Machine-learning estimates, not calculations

hexagonal Ru (0001) grown on orthorhombic Ir$_{2}$Si (001) by estimated r2SCAN+rVV10 -> ideal work of separation (W$_{sep}$) 4.3 J/m^2
Fm-3m PbS(100) on R-3m AgScO2(0001) by estimated r2SCAN+rVV10 -> ideal work of separation (W$_{sep}$) 1.38 J/m^2
cubic YNiBi (100) grown on 4H SiC (10$\bar{1}$0) by estimated r2SCAN+rVV10 -> ideal work of separation (W$_{sep}$) 2.46 J/m^2
orthorhombic CaTi$_{2}$O$_{4}$ (021) grown on bcc W (110) by estimated r2SCAN+rVV10 -> ideal work of separation (W$_{sep}$) 3.81 J/m^2
rhombohedral CrI$_{3}$ (0001) grown on orthorhombic LaOS (110) by estimated r2SCAN+rVV10 -> ideal work of separation (W$_{sep}$) 0.37 J/m^2
tetragonal SrGa$_{4}$ (101) grown on rhombohedral ZnSnF$_{6}$ (01$\bar{1}$2) by estimated r2SCAN+rVV10 (remark: this method failed a lab check: work of separation) -> ideal work of separation (W$_{sep}$) 1.42 J/m^2
CsCl-type ThTe (110) grown on CrB-type TaB (001) by estimated r2SCAN+rVV10 -> ideal work of separation (W$_{sep}$) 2.52 J/m^2
P-4m2 InGaP2(100) [zincblende (110)] on P21/c Ca3WO6(10-1) by estimated r2SCAN+rVV10 -> ideal work of separation (W$_{sep}$) 1.26 J/m^2
monoclinic V$_{2}$O$_{5}$ (001) grown on tetragonal NbO$_{2}$ (100) by estimated r2SCAN+rVV10 -> ideal work of separation (W$_{sep}$) 1.14 J/m^2
F-43m AgI(111)A on Fm-3m Na2S(111) by estimated r2SCAN+rVV10 -> ideal work of separation (W$_{sep}$) 0.61 J/m^2
Mo (110) on top of VSi$_{2}$ (11$\bar{2}$1) by estimated r2SCAN+rVV10 (remark: this method has passed no lab check, and failed one on pairs that react) -> separation work 4.41 J/m^2
hexagonal Re (0001) grown on monoclinic MoO$_{2}$ (10$\bar{1}$) by estimated r2SCAN+rVV10 -> ideal work of separation (W$_{sep}$) 3.34 J/m^2
fcc Cu (100) grown on orthorhombic ZrPtGe (001) by estimated r2SCAN+rVV10 -> ideal work of separation (W$_{sep}$) 3.35 J/m^2
rock-salt TbAs (100) grown on sulvanite-type Cu$_{3}$TaTe$_{4}$ (100) by estimated r2SCAN+rVV10 (remark: this method failed a lab check: work of separation) -> ideal work of separation (W$_{sep}$) 0.85 J/m^2
Pm-3m ScAl3(111) on Fd-3m SrPd2(111) by estimated r2SCAN+rVV10 -> ideal work of separation (W$_{sep}$) 2.43 J/m^2
post-perovskite CaPtO$_{3}$ (011) grown on monoclinic AlNbO$_{4}$ (110) by estimated r2SCAN+rVV10 -> ideal work of separation (W$_{sep}$) 1.51 J/m^2